According to ML-r²SCAN with HSE06's shift, a-GeSbTe (atomic ratio Ge:Sb:Te = 18:24:58) (remark: a learned potential made the glass; this method failed a lab check) has a predicted band gap energy by the Tauc method of 0.6 eV.
At the ML-r²SCAN+rVV10 level, Bi4Sb2S9 in C2/c shows an electron effective mass of 0.5 m_e.
According to ML-r²SCAN+rVV10, trigonal Si$_{3}$N$_{4}$ (10$\bar{1}$0) on a cubic ScAl$_{3}$ (111) substrate (remark: this method failed a lab check) has an ideal work of separation (W$_{sep}$) of 2.6 J m-2.
At the ML-r²SCAN+rVV10 with HSE06 band edges level, the point defect Li$_\text{Zn}$ in LiZnInSe$_{3}$ in #8 (remark: further charges may be stable) shows a (0/−1) CTL above the VBM of 0.3 eV.
According to ML-r²SCAN+rVV10, Mg$_{2}$CdSSe$_{2}$ in #36 has a hole effective mass of 1.6 m_e.
According to ML-DD-RSH-CAM with spin-orbit coupling, Hg$_{14}$P$_{7}$WCl$_{16}$ in #2 has a predicted bandgap of 1.8 eV.
According to ML-r2SCAN meta-GGA, Ba$_{2}$CaLa$_{2}$Rh$_{3}$Au in #115 has a bulk modulus B of 49 GPa.
According to ML-r2SCAN meta-GGA, Cu solute in Rh at 450 K has an intergranular segregation free energy of -0.2 eV.